The numbers that follow are not calculations or measurements: all are machine-learned estimates of what the specified method would give. Some random noise has been added.

The short answer is that the ML-predicted r2SCAN segregation energy per atom (most stable interface position minus a position inside the semiconductor) for In occupying one Si site at the Si(001) face beneath a layer of HfMo2 (remark: an idealized interface) is -2.10 eV.
With the ML-predicted r2SCAN functional, the segregation energy (best interface site versus semiconductor bulk, negative values favour pile-up) for one C atom in place of a host Si atom at the interface that Si(111) forms with TiNi3 (remark: an idealized interface) works out to about -0.6 eV.
Question: For a single Cl interstitial located at the Si(111)/ZrGe (FeB type) boundary (remark: an idealized interface), what is the interfacial segregation energy (energy at the preferred interface site, taking the semiconductor interior as zero) in ML-predicted r2SCAN? Answer: -1.7 eV.
ML-predicted r2SCAN segregation energy per dopant atom for YPt2 on Si(001) with one Sb atom in place of a host Si atom at the interface (remark: an idealized interface): -1.0 eV.
If you need the dopant segregation energy (positive if the dopant prefers the semiconductor interior to every interface site) for an extra Mn atom between lattice sites located at the Ge(001)/amorphous Al2Si2O7 boundary (remark: an idealized interface; a learned potential made the glass), ML-predicted r2SCAN gives about -2.0 eV.
Entry for Se on a host lattice site located at the Si(001)/Ti2Pd3 (relaxed from COD 1522188) boundary (remark: an idealized interface): ML-predicted r2SCAN segregation energy (best interface site versus semiconductor bulk, negative values favour pile-up) = about -1.9 eV.
For the dopant segregation energy of S at a site normally held by Ge at the plane of contact between Tl and Ge(001) (remark: an idealized interface), ML-predicted r2SCAN yields -2.32 eV.
Q: What is the ML-predicted r2SCAN dopant segregation energy for a substitutional Sn atom at the interface of Ge(001) with an overlayer of ScGe (CrB type) (remark: an idealized interface)? A: about 0.2 eV.
